Values estimated by a neural network for known or invented materials (not simulated directly):

Task: estimate the ML-r2SCAN meta-GGA result for orthorhombic Hf2Ni3Ge5 (Ibam, orthorhombic).
Answer: energy of formation -0.43 eV per atom

Task: estimate the ML-r2SCAN meta-GGA result for monoclinic Ta2Pd5 (C2/c, monoclinic).
Answer: energy of formation -0.40 eV per atom

Q: What does ML-DFT (PBEsol) give for orthorhombic MnCr2N3 (Cmce, orthorhombic)?
A: The energy of formation is -0.58 eV per atom.

Task: estimate the ML-r2SCAN meta-GGA result for orthorhombic RbBaZrTaO6 (Cmcm, orthorhombic).
Answer: energy of formation -3.24 eV per atom

Q: What does ML-r2SCAN+rVV10 give for orthorhombic FrLiCdPo2 (Cmcm, orthorhombic)?
A: The energy of formation is -0.84 eV per atom.

Task: estimate the ML-r2SCAN meta-GGA result for Mg2ScAl18In3 (P4mm).
Answer: energy of formation -0.02 eV per atom

Q: What does ML-r2SCAN meta-GGA give for orthorhombic YCoReMo3F (Ibam, orthorhombic)?
A: The energy of formation is -0.59 eV per atom.

Q: What does ML-r2SCAN meta-GGA give for monoclinic Sc37In7Te2Ru27 (Cm, monoclinic)?
A: The energy of formation is -0.61 eV per atom.

Q: What does ML-r2SCAN+U+rVV10 give for rhombohedral Al2Br3Cl3 (R3, rhombohedral)?
A: The energy of formation is -1.47 eV per atom.

Task: estimate the ML-r2SCAN meta-GGA result for cubic Pt3In3Cr4 (Im-3m, cubic).
Answer: energy of formation -0.25 eV per atom

Task: estimate the ML-r2SCAN+rVV10 result for TcBTeO8 (C2221).
Answer: energy of formation -1.47 eV per atom

Task: estimate the ML-r2SCAN meta-GGA result for Ga6(BO3)5F3 (P63/m).
Answer: energy of formation -2.43 eV per atom